Within ML-r2SCAN+rVV10 with HSE06 band edges, a film of SnS(100) (Pnma) on ZrOS(100) (P213) is found to have a valence band discontinuity ΔEv (positive if higher in SnS) of 1.4 eV.

a film of Te(10-10) (P3121) on RuAs2(101) (Pnnm) was studied in ML-r2SCAN+rVV10 with HSE06 band edges, where its valence band discontinuity ΔEv (positive if higher in Te) equals 0.2 eV.